Approximate values: calculated results with some random noise added.

Within approximate r²SCAN, the binding energy (positive if they attract) (Sr_La(-1) + v_La(-3) → Sr_La–v_La(-4)) for a vacancy–strontium defect pair ($\mathrm{V_{La}}$–$\mathrm{Sr_{La}}$) in rhombohedral lanthanum aluminate comes to -0.51 eV.
For the binding energy (positive if they attract) (Fermi level at the conduction band's bottom) for a vacancy–fluorine defect pair ($\mathrm{V_{C}}$–$\mathrm{F_{C}}$) in 4H-silicon carbide, the approximate HSE value is about 1.99 eV.
Based on approximate HSE, the binding energy (positive if they attract) (Fermi level at mid-gap) for a vacancy–hafnium defect pair ($\mathrm{V_{Al}}$–$\mathrm{Hf_{Al}}$) in α-alumina (remark: v_Al can rearrange into a lower defect) is estimated at about 1.59 eV.
Within approximate r²SCAN, the binding energy (positive if they attract) (P_Te(-1) + H_i(-1) → P_Te–H_i(-2)) for a hydrogen–phosphorus defect pair ($\mathrm{H_{i}}$–$\mathrm{P_{Te}}$) in cubic zinc telluride (F$\bar{4}$3m, cubic) comes to about -0.19 eV.
Method: approximate HSE; property: binding energy (positive if they attract) (Fermi level at the valence band's top); structure: a vacancy–magnesium defect pair ($\mathrm{V_{Cu}}$–$\mathrm{Mg_{Cu}}$) in cuprite cuprous oxide (remark: the host may rearrange around v_Cu(0)); value: about 1.70 eV.
With the approximate HSE functional, the binding energy (positive if they attract) (Fermi level at mid-gap) for a hydrogen–nitrogen defect pair ($\mathrm{H_{i}}$–$\mathrm{N_{P}}$) in zinc-blende gallium phosphide works out to 1.2 eV.
The approximate r²SCAN result for the binding energy (positive if they attract) (C_O(-2) + Sr_Hf(-2) → C_O–Sr_Hf(-4)) of a strontium–carbon defect pair ($\mathrm{Sr_{Hf}}$–$\mathrm{C_{O}}$) in monoclinic ordered Hf$_{0.5}$Zr$_{0.5}$O$_{2}$ (Pc, monoclinic, long-range-ordered alloy) is -1.27 eV.
The approximate HSE data give the binding energy (positive if they attract) (Te_Si(+2) + Zn_Si(-1) → Te_Si–Zn_Si(+1)) for a zinc–tellurium defect pair ($\mathrm{Zn_{Si}}$–$\mathrm{Te_{Si}}$) in diamond cubic silicon (Fd$\bar{3}$m, cubic) as 1.69 eV.
Note that the approximate PBE0 binding energy (positive if they attract) (W_In(+3) + v_In(-3) → W_In–v_In(0)) for W on In's site next to a vacancy of In in bixbyite In2O3 (Ia-3) is 3.91 eV.
If approximate HSE is used for a beryllium–iron defect pair ($\mathrm{Be_{i}}$–$\mathrm{Fe_{Ga}}$) in wurtzite gallium nitride (P6$_{3}$mc, hexagonal), the resulting binding energy (positive if they attract) (Fe_Ga(-1) + Be_i(+2) → Fe_Ga–Be_i(+1)) is 1.93 eV.
The binding energy (positive if they attract) (Sn_Si(0) + K_i(-1) → Sn_Si–K_i(-1)) obtained with approximate r²SCAN for a potassium–tin defect pair ($\mathrm{K_{i}}$–$\mathrm{Sn_{Si}}$) in low quartz (silica) (remark: the host may rearrange around Sn_Si–K_i(-1); the host may rearrange around K_i(-1)) is 5.18 eV.
Entry for Ti on Hf's site next to a vacancy of Hf in HfO2 (Pca21) (remark: Ti_Hf–v_Hf(-5) may not be converged; Ti_Hf–v_Hf can rearrange into a lower defect; v_Hf(-4) may not be converged; v_Hf can rearrange into a lower defect): approximate r²SCAN binding energy (positive if they attract) (Ti_Hf(-1) + v_Hf(-4) → Ti_Hf–v_Hf(-5)) = -0.25 eV.
The entry for a hydrogen–titanium defect pair ($\mathrm{H_{i}}$–$\mathrm{Ti_{Mo}}$) in 2H-molybdenum disulfide records the approximate HSE binding energy (positive if they attract) (Ti_Mo(-2) + H_i(+1) → Ti_Mo–H_i(-1)) as 1.32 eV.
Evaluating the binding energy (positive if they attract) (F_O(-1) + Hf_Y(0) → F_O–Hf_Y(-1)) for F on O's site next to Hf on Y's site in cubic Y2O3 (Ia-3) with approximate r²SCAN gives about 0.28 eV.
Approximate HSE puts the binding energy (positive if they attract) (v_Ga(-3) + H_i(+1) → v_Ga–H_i(-2)) for a hydrogen–vacancy defect pair ($\mathrm{H_{i}}$–$\mathrm{V_{Ga}}$) in ZB gallium arsenide (remark: v_Ga–H_i can rearrange into a lower defect; v_Ga can rearrange into a lower defect) at about 2.4 eV.
Property: binding energy (positive if they attract) (Ga_In(0) + O_i(+1) → Ga_In–O_i(+1)); system: an oxygen–gallium defect pair ($\mathrm{O_{i}}$–$\mathrm{Ga_{In}}$) in bixbyite indium oxide; approximate PBE0 value: 0.63 eV.
In approximate HSE, the binding energy (positive if they attract) (Fermi level at mid-gap) associated with a silicon–aluminum defect pair ($\mathrm{Si_{Hf}}$–$\mathrm{Al_{Si}}$) in hafnon (hafnium silicate) (remark: Al_Si–Si_Hf can rearrange into a lower defect) is 0.74 eV.
Approximate HSE predicts the binding energy (positive if they attract) (Fermi level at the valence band's top) for a selenium–sulfur defect pair ($\mathrm{Se_{As}}$–$\mathrm{S_{As}}$) in ZB gallium arsenide to be -0.3 eV.
